A fitted model's guesses for possibly hypothetical materials

- film of SrMg2Bi2 (0001) on SnSe (100) [Pnma], lattice match 2: ML-r²SCAN+rVV10 with HSE06 band edges barrier height for holes going from SrMg2Bi2 to SnSe 1.01 eV
- amorphous In88Sb7Se5 oxide: ML-r²SCAN+rVV10 (remark: a learned potential made the glass) modulus of elasticity in tension 106 GPa
- film of RbLaS2 (10-14) on Ge (110), lattice match 2: ML-r²SCAN+rVV10 with HSE06 band edges barrier height for holes going from RbLaS2 to Ge -2.19 eV
- YMnO5B (No. 12): ML-DD-RSH-CAM with spin-orbit coupling estimated energy gap 4.23 eV